These calculated values have been blurred a little, so none is exact

{"formula": "baddeleyite-type HfO2", "case": "C_O-Li_i pair", "xc": "approximate HSE06", "association energy for C_O(-2) + Li_i(+1) → C_O–Li_i(-1) [eV]": 0.9}
{"formula": "α-quartz SiO2", "case": "C at a site normally held by O adjacent to substitutional Zr on the Si site", "xc": "approximate HSE06", "remark": "C_O–Zr_Si(+4) has rearranged away from the named sites; C_O–Zr_Si(+4) may not be converged; the host may rearrange around C_O–Zr_Si(+4); a lower state of C_O–Zr_Si(+4) may be missing", "binding energy for C_O(+2) + Zr_Si(0) + 2 h⁺ → C_O–Zr_Si(+4) [eV]": 2.89}